{"formula": "Sr2ThSi8O20", "sg": "I422", "case": "Nb on Th's site", "xc": "ML-r2SCAN with HSE06 band edges", "remark": "further charges may be stable", "trap level Et − Ev (+1/0) [eV]": 3.02}
{"formula": "CaSc2O4", "sg": "Cmcm", "case": "O vacancy", "xc": "ML-r2SCAN with HSE06 band edges", "remark": "further charges may be stable", "trap level Et − Ev (+1/0) [eV]": 4.28}
{"formula": "Mg3BeTe4", "sg": "P-43m, No. 215", "case": "Ho_Be", "xc": "ML-r2SCAN+rVV10 with HSE06 band edges", "remark": "further charges may be stable; 4f levels left out", "trap level Et − Ev (+1/0) [eV]": 2.61}
{"formula": "CaTiSiO5", "sg": "C2/c, No. 15", "case": "Fe_Ti", "xc": "ML-r2SCAN with HSE06 band edges", "remark": "further charges may be stable", "trap level Et − Ev (+1/0) [eV]": 1.47}
{"formula": "BaPd2S4", "sg": "P21/m, No. 11", "case": "B_S", "xc": "ML-r2SCAN with HSE06 band edges", "remark": "further charges may be stable", "trap level Et − Ev (+1/0) [eV]": 0.73}
{"formula": "Sc2O3", "sg": "Ia-3, No. 206", "case": "N_O", "xc": "ML-r2SCAN with HSE06 band edges", "remark": "further charges may be stable", "trap level Et − Ev (+1/0) [eV]": 1.81}
{"formula": "ordered Mg0.5Zn0.5Se0.5S0.5", "sg": "P3m1, No. 156", "case": "Dy_Mg", "xc": "ML-r2SCAN with HSE06 band edges", "remark": "further charges may be stable; 4f levels left out", "trap level Et − Ev (+1/0) [eV]": 2.90}
{"formula": "ordered Sr0.75Ca0.25O", "sg": "Cmmm, No. 65", "case": "Li_Ca", "xc": "ML-r2SCAN with HSE06 band edges", "remark": "further charges may be stable", "trap level Et − Ev (+1/0) [eV]": 0.47}
{"formula": "Cu3NbTe4", "sg": "P-43m, No. 215", "case": "W_Nb", "xc": "ML-DD-RSH-CAM", "remark": "further charges may be stable", "trap level Et − Ev (+1/0) [eV]": 1.04}
{"formula": "CaCN2", "sg": "R-3m, No. 166", "case": "Vac_N", "xc": "ML-r2SCAN with HSE06 band edges", "remark": "further charges may be stable", "trap level Et − Ev (+1/0) [eV]": 3.85}
{"formula": "Fe2Pu2O7", "sg": "C2/c, No. 15", "case": "Mo_Pu", "xc": "ML-DD-RSH-CAM", "remark": "further charges may be stable", "trap level Et − Ev (+1/0) [eV]": 2.50}
{"formula": "ThSiC2", "sg": "P21/c", "case": "N on C's site", "xc": "ML-r2SCAN with HSE06 band edges", "remark": "further charges may be stable", "trap level Et − Ev (+1/0) [eV]": 1.57}
{"formula": "SrAl4SnS8", "sg": "P4/n, No. 85", "case": "N_S", "xc": "ML-DD-RSH-CAM", "remark": "further charges may be stable", "trap level Et − Ev (+1/0) [eV]": 0.70}
{"formula": "Rb2Li14Pb3O14", "sg": "Immm", "case": "F on O's site", "xc": "ML-DD-RSH-CAM", "remark": "further charges may be stable", "trap level Et − Ev (+1/0) [eV]": 4.11}
{"formula": "Cu3POSe3", "sg": "Cm, No. 8", "case": "Zn_Cu", "xc": "ML-DD-RSH-CAM", "remark": "further charges may be stable", "trap level Et − Ev (+1/0) [eV]": 1.64}
{"formula": "AlV3O9", "sg": "C2/c, No. 15", "case": "Li_i", "xc": "ML-HSE06", "remark": "further charges may be stable", "trap level Et − Ev (+1/0) [eV]": 2.99}
{"formula": "ordered Ba1.5Sr1.5Te2WO9", "sg": "P21, No. 4", "case": "Al_O", "xc": "ML-HSE06", "remark": "further charges may be stable", "trap level Et − Ev (+1/0) [eV]": 1.55}
{"formula": "CsAlAs2O7", "sg": "P-1, No. 2", "case": "As_i", "xc": "ML-HSE06", "remark": "further charges may be stable", "trap level Et − Ev (+1/0) [eV]": 3.97}
{"formula": "Mg3GeO", "sg": "Pm-3m, No. 221", "case": "Vac_Ge", "xc": "ML-HSE06", "remark": "further charges may be stable", "trap level Et − Ev (+1/0) [eV]": 0.58}
{"formula": "NaRa4Sb3O12", "sg": "Im-3m, No. 229", "case": "Vac_O", "xc": "ML-DD-RSH-CAM", "remark": "further charges may be stable", "trap level Et − Ev (+1/0) [eV]": 3.72}
{"formula": "ordered Ga0.75In0.25N", "sg": "Cm, No. 8", "case": "Vac_N", "xc": "ML-r2SCAN with HSE06 band edges", "remark": "further charges may be stable", "trap level Et − Ev (+1/0) [eV]": 2.16}
{"formula": "Ga2O3", "sg": "Pbcn", "case": "La on Ga's site", "xc": "ML-r2SCAN with HSE06 band edges", "remark": "further charges may be stable", "trap level Et − Ev (+1/0) [eV]": 0.94}
{"formula": "ordered BaSe0.8S0.2", "sg": "Immm, No. 71", "case": "La_Ba", "xc": "ML-r2SCAN+rVV10 with HSE06 band edges", "remark": "further charges may be stable", "trap level Et − Ev (+1/0) [eV]": 2.82}
{"formula": "Rb2PtCl6", "sg": "Fm-3m, No. 225", "case": "H_i", "xc": "ML-r2SCAN+rVV10 with HSE06 band edges", "remark": "further charges may be stable", "trap level Et − Ev (+1/0) [eV]": 1.69}
{"formula": "NaAsTe", "sg": "R-3, No. 148", "case": "Na_As", "xc": "ML-HSE06", "remark": "further charges may be stable", "trap level Et − Ev (+1/0) [eV]": 0.38}
{"formula": "orthorhombic Sc2Mo3O12", "case": "Mg_Sc", "xc": "ML-r2SCAN with HSE06 band edges", "remark": "further charges may be stable", "trap level Et − Ev (+1/0) [eV]": 0.66}
{"formula": "ZnAl2P2S", "sg": "P3m1, No. 156", "case": "Si_Al", "xc": "ML-HSE06", "remark": "further charges may be stable", "trap level Et − Ev (+1/0) [eV]": 2.50}
{"formula": "CaCuAs", "sg": "P63/mmc", "case": "Ca on Cu's site", "xc": "ML-r2SCAN with HSE06 band edges", "remark": "further charges may be stable", "trap level Et − Ev (+1/0) [eV]": 0.43}
{"formula": "Be2Ge2AsP3", "sg": "C2", "case": "O on P's site", "xc": "ML-HSE06", "remark": "further charges may be stable", "trap level Et − Ev (+1/0) [eV]": 0.33}
{"formula": "ordered Ge0.25Si0.75", "sg": "P-4m2, No. 115", "case": "Ga_Ge", "xc": "ML-r2SCAN with HSE06 band edges", "remark": "further charges may be stable", "trap level Et − Ev (+1/0) [eV]": 0.01}
{"formula": "Cd2CuO3", "sg": "Imm2, No. 44", "case": "Vac_O", "xc": "ML-DD-RSH-CAM", "remark": "further charges may be stable", "trap level Et − Ev (+1/0) [eV]": 1.72}
{"formula": "Al4CO4", "sg": "Cmc21, No. 36", "case": "Ga_Al", "xc": "ML-HSE06", "remark": "further charges may be stable", "trap level Et − Ev (+1/0) [eV]": 0.63}